compound	space group	system	functional	remark	result
Mg2Au/GaN(10-10) stack	-	-	ML-r²SCAN	-	interface energy 0.9 J/m²
cubic Rb3DyO3	Pm-3m	-	ML-r²SCAN	-	mean lattice thermal conductivity with one isotope of each element at 300 K by the Boltzmann equation in r2SCAN 1.9 W/(m K)
CrCl3(0001) (R-3)/CuInS2(101) (I-42d) heterojunction	-	-	ML-r²SCAN+rVV10 with HSE06 band edges	-	valence offset (film less substrate) -2.4 eV
triclinic K2ZnCuPdO4	P1	-	ML-HSE	-	predicted band gap 2.9 eV
rhombohedral LiBe4P3	R-3m	-	ML-r²SCAN	-	mean lattice thermal conductivity with one isotope of each element at 300 K by the Boltzmann equation in r2SCAN 8 W/(m K)
cubic MoMn2Ge	Fm-3m	-	ML-r²SCAN	-	shear modulus 71 GPa
tantalum bismuth titanium oxide glass (Ta0.45Bi0.37Ti0.18O2.04)	-	-	ML-r²SCAN+rVV10	a learned potential made the glass	formation energy -2.6 eV/atom
triclinic Ca2ZrScNb4N8	P1	-	ML-r²SCAN	-	bulk modulus 237 GPa
ZrN(100)/1L TiS3 contact	-	-	ML-r²SCAN+rVV10	-	unrelaxed work of separation 2.8 J/m²
Ga4CdS7	Pmn21	-	ML-HSE	-	predicted band gap 3.3 eV
monoclinic Mg2MnSb2O8	Pc	T = 300 K	ML-r²SCAN+U	-	isotopically pure lattice thermal conductivity 9 W/(m K)
triclinic BaSiH3C4S4	P1	(0 1 1) face	ML-r²SCAN+rVV10	-	surface energy 0.3 J/m²
TiSb2(112) (I4/mcm)/Sr3GaN3(0001) (P63/m)	-	-	ML-r²SCAN+rVV10 with HSE06 band edges	this method failed a lab check	electron barrier -0.4 eV
a-Ga0.9In0.1O1.5 on 4H-SiC	-	-	ML-r²SCAN with hybrid band edges	a learned potential made the glass; this method failed a lab check	electron barrier -1.4 eV
orthorhombic SrNbO2N	Ima2	-	ML-r²SCAN	-	hole mass 0.7 m_e
TeAt	C2/m	(010) surface, from the bulk band edges	ML-r²SCAN+rVV10	-	ionization potential 5.4 eV